Li2W2O7 (space group C2)
functional: ML-r2SCANh
remark: without LO-TO splitting
highest zone-center phonon frequency: 969 cm-1

Sr2AlCu8Au4 (space group R3m), (0001) surface
functional: an ML model of the study of adsorption in HSE06+D4 (starting from r2SCAN+rVV10's structures)
adsorption energy of H by HSE06+D4: -0.46 eV

Ni2CoMoO6 (space group P-1)
functional: ML-r2SCAN+U
shear modulus: 66 GPa

MgCdGe2I8 (space group R-3m)
functional: ML-r2SCAN+rVV10
bulk modulus: 18.4 GPa

Ti5Ge3 on β-Ga2O3 (001)
functional: ML-r2SCAN with HSE06 band edges
remark: this method failed a lab check
electron barrier: -0.03 eV

(010)-oriented ZnTiMoO6 surface (space group Pbcn)
functional: ML-DFT (r2SCAN)
surface energy: 0.60 J/m2

La3GeH (space group Pm-3m), (110) surface
functional: ML-DFT (r2SCAN)
work function: 2.40 eV

Li5Ti2Cr4Cu6Ni10 (space group P-62m)
functional: ML-DFT (r2SCAN)
formation energy: -0.04 eV/atom

monolayer SnO supported on Al (111)
functional: ML-r2SCAN+rVV10
unrelaxed work of separation: 0.46 J/m²

Te48Sb27Si15Ge10 glass
functional: ML-r2SCAN+rVV10
remark: a learned potential made the glass
Young's modulus: 23.0 GPa

Ba2SCl2 (space group R-3m)
functional: ML-HSE06+D3
formation energy: -2.63 eV/atom

Ba6Gd3Zr2Nb3O22 (space group C2/c)
functional: ML-rev-vdW-DF2
estimated band gap: 2.79 eV

amorphous As73Te21Se6
functional: an ML model of a learned potential
density: 4.92 g/cm³

SiO2-In2O3 glass (molar ratio 91.3:8.7)
functional: ML-r2SCAN+rVV10
remark: a learned potential made the glass
formation energy: -2.75 eV/atom

PmScSiO5 (space group P-1)
functional: ML-hybrid DFT (HSE06)
remark: 4f levels left out
estimated band gap: 6.39 eV

amorphous Ti78Bi22 oxide
functional: ML-r2SCAN with HSE06's shift
remark: a learned potential made the glass; this method failed a lab check
estimated Tauc gap: 3.73 eV

Y2LaP3 (space group I4/mmm)
functional: ML-hybrid DFT (HSE06)
estimated band gap: 0.00 eV

CsBiSnBr6 (space group P-1)
functional: ML-r2SCAN+rVV10
hole mass: 3.17 m_e

P63/mmc Zr2N2S(0001) on P-3m1 HfS2(0001)
functional: ML-r2SCAN+rVV10 with HSE06 band edges
valence offset (film less substrate): 1.13 eV

LaNi2Ga3 (space group Cmcm)
functional: ML-DFT (r2SCAN)
shear modulus: 54 GPa

Pmc21 InGaN2(100) [wurtzite (11-20)] on P-4m2 AlInP2(100) [zincblende (110)], fit 3
functional: ML-r2SCAN+rVV10 with HSE06 band edges
valence offset (film less substrate): -0.55 eV

MgIn2SiN4 (space group P21/m)
functional: ML-DFT (r2SCAN)
mean electron effective mass: 0.240 m_e

Ba7CaTi8O24 (space group I4mm), Ba and Ca on each other's sites, charge: 0
functional: ML-DFT (r2SCAN)
energy to exchange two nearby atoms: -0.06 eV

Zn3Te2S2 (space group C2/m)
functional: ML-hybrid DFT (HSE06)
estimated band gap: 0.86 eV

SnPS2Cl (space group Pnma)
functional: ML-r2SCAN+rVV10
bulk modulus: 20.3 GPa

BaLa7Zr6N14 (space group R-3)
functional: ML-DFT (r2SCAN)
bulk modulus: 164 GPa

Te50Ge43Ga7 glass
functional: ML-r2SCAN+rVV10
remark: a learned potential made the glass
density: 5.47 g/cm³

Ba15Ni2PdAu12 (space group Pc)
functional: ML-DFT (r2SCAN)
plasma frequency: 2.08 eV

PMgO3 (space group P-1), neutral V_O, O-rich
functional: ML-r2SCAN+U
formation energy: 4.73 eV

(105)-oriented Li4Ba3P4 surface (space group Immm), from the bulk band edges
functional: ML-DFT (r2SCAN)
ionization energy: 2.95 eV

HfO2-WO3 glass (molar ratio 73:27)
functional: ML-r2SCAN+rVV10
remark: a learned potential made the glass
Young's modulus: 99 GPa

Cs6NbSb3 (space group P2_1/m), temperature: 300
functional: ML-r2SCAN+rVV10
mean lattice thermal conductivity with one isotope of each element at 300 K by the Boltzmann equation in r2SCAN: 0.34 W/(m K)